Machine-learning estimates, not calculations

| compound | theory | work of separation [J/m²] |
|---|---|---|
| CoGe₂(110) on a Mg(101̄1) substrate | ML-predicted r2SCAN+rVV10 | 2.22 |
| LaInO₃(100) on a WSe₂(0001) substrate | ML-predicted r2SCAN+rVV10 | 0.44 |